compound  space group  case  method  remark  result
monoclinic LaSc6In3C12  Pm, monoclinic  -  ML-HSE06+D3  -  formation energy -0.35 eV/atom
film of a-Zr0.6Pr0.4O1.8 on monolayer MoTe2  -  -  ML-r2SCAN with hybrid band edges  a learned potential made the glass; this method failed a lab check; 4f levels left out  electron barrier 2.38 eV
LiRhAl2  Fm-3m  (111) surface  ML-r²SCAN  -  surface energy 1.32 J/m2
MgBeSi2N4  Pmn21  -  ML-HSE  -  estimated band gap 5.92 eV
crystalline Mo3Ta–a-ZrO2 interface  -  -  ML-r²SCAN  a learned potential made the glass  unrelaxed work of separation 2.99 J/m²
a-Mg0.94Nb0.06O1.09  -  -  ML-r2SCAN+rVV10  a learned potential made the glass  formation energy -2.85 eV/atom
a-As7Te93  -  -  ML-r2SCAN+rVV10  a learned potential made the glass  density 5.70 g/cm³
rhombohedral ZnMnS2  R3m, rhombohedral  (11-20)-oriented surface  ML-r²SCAN  -  surface energy 0.58 J/m2
monoclinic Sn5P12S5  P21, monoclinic  -  ML-r²SCAN  -  static dielectric constant 20.9
rhombohedral Ca4SiN  R3m, rhombohedral  -  ML-r²SCAN  without LO-TO splitting  highest zone-center phonon 426 cm-1
monoclinic Sm6Si19IrPd9  P2/m, monoclinic  Si_Ir + Ir_Si antisite pair, charge: 0  ML-r²SCAN  -  energy to exchange two nearby atoms 1.31 eV
monoclinic Lu2SiO5  P21/c, monoclinic  interstitial iridium  an ML model of the study of a defect (r2SCAN, against HSE06's band edges)  further charges may be stable  defect's formation energy in mid-gap, under the growth that favours it 4.66 eV
P-3m1 CaCd2Sb2(0001) on F-43m GaAs(100)  -  -  ML-r2SCAN+rVV10  this method failed a lab check  work of separation 0.94 J/m²
orthorhombic Dy2TeS2  Immm, orthorhombic  native tellurium interstitial, under the most favorable growth conditions for the defect  ML-r2SCAN with HSE06 band edges  further charges may be stable  formation energy with Fermi level in mid gap 0.63 eV
a-SiO2/(Al,Ga)Ox/a-HfO2 (Al:Ga = 50:50 in the interlayer)  -  -  ML-r²SCAN  a learned potential made the glass; this method failed a lab check; the HfO2 is largely crystalline  threshold shift 0.166 V
La12Sc2S19  R3m  -  ML-r²SCAN  -  resistivity at 300 K 155 μΩ cm
a-K11S89  -  -  ML-r2SCAN+rVV10  a learned potential made the glass  Young's modulus 11.1 GPa
film of a-Al2Ba2O5 on Ge  -  -  ML-r2SCAN with hybrid band edges  a learned potential made the glass; this method failed a lab check  electron barrier 2.62 eV
MgB5O7F3  Cmc21  at 300 K  ML-r²SCAN  -  isotopically pure lattice thermal conductivity 3.4 W/(m K)
Nb3Ag2  I4/mmm  -  ML-r²SCAN  -  plasma frequency 4.64 eV
GaAs0.4375P0.5Sb0.0625/GaAs0.75P0.125Sb0.125 on Si0.6875Ge0.3125(001)  -  -  ML-HSE06 with spin–orbit coupling  this method failed a lab check  hole barrier from the first layer into the second -0.31 eV
tetragonal Hf18N19  P42/n, tetragonal  (120)-oriented surface  ML-RPBE  -  adsorption energy of CO by RPBE -1.09 eV
tetragonal SrNiSiN  P4/nmm, tetragonal  nitrogen vacancy diffusion, path: the easiest  ML-r2SCAN on a learned potential's paths  -  migration barrier 2.09 eV
hexagonal Ti4BiC2Se  P-6m2, hexagonal  -  ML-r²SCAN  -  estimated band gap 0.00 eV
Sr7CN6  Pbcn  (101) surface, from the bulk band edges  ML-r²SCAN  -  ionization potential 2.15 eV
monoclinic NpY2Te4  P2/m, monoclinic  -  ML-HSE  -  estimated band gap 0.00 eV
monolayer MoTe2 on Ni(100)  -  -  ML-r2SCAN+rVV10  -  unrelaxed work of separation 1.54 J/m²
triclinic Na2Mo4O13  P-1, triclinic  (010)-oriented surface  ML-r²SCAN  -  ionization potential 7.34 eV
Hf2S(0001)/MgI2(0001)  -  -  ML-r2SCAN+rVV10  this method failed a lab check  work of separation 0.50 J/m²
orthorhombic HfRhPb  Pnma, orthorhombic  (100)-oriented surface  ML-r²SCAN  -  surface energy 1.03 J/m2
Nb2Al  I4/mcm  (001) surface  ML-r²SCAN  -  work function 4.46 eV
orthorhombic SrTa6O16  Amm2, orthorhombic  -  ML-r²SCAN  -  formation energy -3.16 eV/atom